HfTi5C3 (C2/m); ML-r²SCAN; plasma frequency: 3.23 eV